Values estimated by a neural network.

Sr₈Ga₁₆S₃₁ (P1, No. 1), neutral S-site vacancy, S-rich regime by ML-DFT (r2SCAN) → defect formation enthalpy ΔHf 1.68 eV